Rough figures, taken from calculations and perturbed at random

| crystal | symmetry | case | method | remark | result |
|---|---|---|---|---|---|
| HfO2 | P21/c | In migration by the interstitial mechanism, monoclinic, charge +1 | approximate hybrid DFT (HSE06) | - | migration barrier (within the (1 0 0) plane) 2.11 eV |
| beta-gallium oxide | #12 | substitutional Cl on the O site adjacent to substitutional S on the O site | approximate hybrid DFT (HSE06) | - | transition level above valence band (+3/+1) 1.43 eV |
| germanium | #227 | W<sub>i</sub> diffusion, diamond-cubic, q=0 | approximate DFT (r2SCAN) | At the highest saddle the closed shell isn't the lowest electronic state; If the spin changes on the way, to 2 unpaired electrons, the barrier in r2SCAN in the smaller cell could be as low as 0.76 eV; If the spin changes on the way, to 4 unpaired electrons, the barrier in r2SCAN in the smaller cell could be as low as 0.84 eV | migration barrier (in all three dimensions) 1.07 eV |
| IGZO | #10 | substitutional Sn on the In site adjacent to an In-site vacancy, alloy in an ordered configuration | approximate hybrid DFT (HSE06) | the host may rearrange around Sn_In–v_In(+1); the host may rearrange around v_In(0) | binding energy (positive if they attract) (Sn_In(+1) + v_In(0) → Sn_In–v_In(+1)) 0.33 eV |
| ZrO2 | P21/c | Sn migration by the vacancy mechanism, monoclinic, on Zr's site, paired with a vacancy of Zr, charge -4 | approximate DFT (r2SCAN) | - | migration barrier (along [0 0 1]) 2.54 eV |
| zircon-type ZrSiO<sub>4</sub> | - | substitutional N on the O site adjacent to substitutional P on the Si site | approximate hybrid DFT (HSE06) | the host may rearrange around N_O–P_Si(+3) | binding energy (positive if they attract) (N_O(+2) + P_Si(+1) → N_O–P_Si(+3)) -0.99 eV |
| ZnTe | F-43m | Zn vacancy | approximate hybrid DFT (HSE06) | - | transition level above valence band (0/-1) 0.54 eV |
| diamond cubic silicon | - | C at an interstitial site adjacent to N at an interstitial site | approximate hybrid DFT (HSE06) | at or just beyond a band edge in HSE06 | transition level above valence band (+1/0) 0.36 eV |
| hexagonal gallium nitride | - | substitutional Ca on the Ga site adjacent to substitutional Mg on the Ga site | approximate hybrid DFT (HSE06) | - | binding energy (positive if they attract) (Ca_Ga(0) + Mg_Ga(-1) → Ca_Ga–Mg_Ga(-1)) 0.43 eV |
| 2H-MoS2 | P63/mmc | Ti on Mo's site next to a vacancy of Mo | approximate hybrid DFT (HSE06) | - | binding energy (positive if they attract) (Ti_Mo(-1) + v_Mo(0) → Ti_Mo–v_Mo(-1)) 1.32 eV |
| disilicon dinitride oxide | #36 | Cr<sub>i</sub> diffusion, orthorhombic, q=+2, unpaired electrons: 4 | approximate DFT (r2SCAN) | - | migration barrier (along [0 0 1]) 0.72 eV |
| gallium arsenide | #216 | N<sub>i</sub> diffusion, zinc-blende, q=-1 | approximate hybrid DFT (HSE06) | - | migration barrier (in all three dimensions) 1.7 eV |
| silicon carbide | #216 | vacancy-mediated N diffusion on the Si sublattice, 3C, q=+1, unpaired electrons: 2 | approximate hybrid DFT (HSE06) | In r2SCAN a form with the empty site further from the guest, or the host further rearranged, lies up to 0.4 eV below the lowest compact form; In r2SCAN the search met a form with two or more host atoms on other elements' sites, 6.0 eV under the path's top; The r2SCAN search in 128 sites also met a path whose top is at only about 4.5 eV | migration barrier (in all three dimensions) 5.4 eV |
| HZO | #7 | substitutional Y on the Zr site adjacent to substitutional Y on the Zr site, alloy in an ordered configuration | approximate hybrid DFT (HSE06) | - | binding energy (positive if they attract) (Y_Zr(0) + Y_Zr(0) → Y_Zr–Y_Zr(0)) 0.58 eV |
| wurtzite aluminum nitride | #186 | substitutional Ga on the Al site adjacent to substitutional S on the N site | approximate hybrid DFT (HSE06) | - | binding energy (positive if they attract) (Ga_Al(0) + S_N(+1) → Ga_Al–S_N(+1)) 0.1 eV |
| low quartz (silica) | - | substitutional C on the O site adjacent to Cu at an interstitial site | approximate hybrid DFT (HSE06) | - | transition level above valence band (+1/0) 2.89 eV |
| rock-salt magnesium oxide | - | substitutional Ga on the Mg site adjacent to H at an interstitial site | approximate hybrid DFT (HSE06) | - | transition level above valence band (0/-2) 6.04 eV |
| diamond (carbon) | - | substitutional O dopant adjacent to a substitutional O dopant | approximate hybrid DFT (HSE06) | - | binding energy (positive if they attract) (Fermi level at the conduction band's bottom) 4.15 eV |
| α-Al2O3 | R-3c | Cl on O's site next to interstitial O | approximate hybrid DFT (HSE06) | Cl_O–O_i(+5) can rearrange into a lower defect; Cl_O–O_i(+5) has rearranged away from the named sites; Cl_O–O_i(+5) may not be converged | transition level above valence band (+5/+2) -0.36 eV |
| YAG | #230 | C<sub>i</sub> diffusion, garnet, q=+4 | approximate hybrid DFT (HSE06) | - | migration barrier (in all three dimensions) 2.1 eV |
| gallium antimonide-I | - | substitutional Si on the Sb site adjacent to substitutional Si on the Sb site | approximate hybrid DFT (HSE06) | - | binding energy (positive if they attract) (between neutral defects) -0.4 eV |
| bixbyite yttrium oxide | - | substitutional Si on the Y site adjacent to an O-site vacancy | approximate hybrid DFT (HSE06) | - | transition level above valence band (+3/+2) 3.1 eV |
| rutile titanium dioxide | #136 | substitutional F on the O site adjacent to substitutional Nb on the Ti site | approximate hybrid DFT (HSE06) | sensitive to the host's soft mode | binding energy (positive if they attract) (Fermi level at the host's own trapped electron's level) -0.32 eV |